Rough figures, taken from calculations and perturbed at random

According to approximate HSE, a N vacancy defect adjacent to Fe at the Ga position in gallium(III) nitride has a (0/-1) charge transition level above the VBM of 2.98 eV. At the approximate HSE level, C on N's site next to Sc on Al's site in wurtzite AlN in P63mc shows a (+3/0) charge transition level above the VBM of 0.39 eV. At the approximate HSE level, S at the N position adjacent to Be at the B position in c-boron nitride shows a complex binding energy ((Be_B–S_N)⁰ from Be_B⁻¹ + S_N⁺¹, positive if bound) of 0.38 eV. At the approximate HSE level, Ti at the Mg position adjacent to Li at the Mg position in magnesia shows a complex binding energy ((Li_Mg–Ti_Mg)⁺¹ from Li_Mg⁻¹ + Ti_Mg⁺², positive if bound) of 1.19 eV.